Formula	Theory	Remark	Effective work function [eV]
crystalline Tc$_{3}$Al in contact with a-HfO$_{2}$, with 2 interfacial O atoms per nm²	ML-r2SCAN	a learned potential made the glass; this method failed a lab check	4.4
Cu$_{3}$Sr in contact with a-HfO$_{2}$	ML-r2SCAN	a learned potential made the glass; this method failed a lab check	3.3
BaSc in contact with a-HfO$_{2}$	ML-r2SCAN	a learned potential made the glass; this method failed a lab check	3.2
crystalline TaCu in contact with a-Al$_{2}$O$_{3}$	ML-r2SCAN	a learned potential made the glass; this method failed a lab check	4.0
Ta$_{3}$Ru in contact with a-SiO$_{2}$	ML-r2SCAN	a learned potential made the glass; this method failed a lab check	4.0
crystalline WZr in contact with a-SiO$_{2}$	ML-r2SCAN	a learned potential made the glass; this method failed a lab check	3.7
Pt$_{3}$Mo in contact with a-HfO$_{2}$, with 2 interfacial O atoms per nm²	ML-r2SCAN	a learned potential made the glass; this method failed a lab check	5.0
Pt$_{3}$In in contact with a-HfSiO$_{4}$	ML-r2SCAN	a learned potential made the glass; this method failed a lab check	4.9
Nb$_{3}$Au in contact with a-HfO$_{2}$, with 2 interfacial O atoms per nm²	ML-r2SCAN	a learned potential made the glass; this method failed a lab check	4.0
crystalline CaNb in contact with a-SiO$_{2}$	ML-r2SCAN	a learned potential made the glass; this method failed a lab check	3.0
LuZr in contact with a-Al$_{2}$O$_{3}$	ML-r2SCAN	a learned potential made the glass; this method failed a lab check	3.5
Y$_{3}$Nb in contact with a-ZrO$_{2}$	ML-r2SCAN	a learned potential made the glass; this method failed a lab check	3.6
CdW in contact with a-Al$_{2}$O$_{3}$	ML-r2SCAN	a learned potential made the glass; this method failed a lab check	3.9
W3Ru on amorphous SiO2	ML-r2SCAN	a learned potential made the glass; this method failed a lab check	4.2
crystalline CdRu on amorphous HfO2 with 2 O/nm² between them	ML-r2SCAN	a learned potential made the glass; this method failed a lab check	4.7
crystalline PbMo in contact with a-HfO$_{2}$, with 4.5 interfacial O atoms per nm²	ML-r2SCAN	a learned potential made the glass; this method failed a lab check	4.6